Properties predicted by machine learning for known or invented materials.

cadmium telluride/Hg<sub>0.375</sub>Zn<sub>0.125</sub>Cd<sub>0.5</sub>Te on a (001) CdTe substrate was studied in ML-HSE06 + SOC (remark: this method failed a lab check), where its band offset VBM(CdTe) − VBM(Hg<sub>0.375</sub>Zn<sub>0.125</sub>Cd<sub>0.5</sub>Te) equals -0.21 eV.